| formula | symmetry | method | DOS(EF) [per eV per atom] |
|---|---|---|---|
| Pd₅Si₃ | C2/c | ML-r²SCAN | 0.289 |
| Ca₆Zr₈TaCd₃N₁₈ | P4mm | ML-r²SCAN | 0.079 |
| Ca₄Ga₂Bi₄SbP | P2₁/m | ML-r²SCAN+rVV10 | 0.084 |
| V₂Rh₃Ga₃ | Pm | ML-r²SCAN | 0.433 |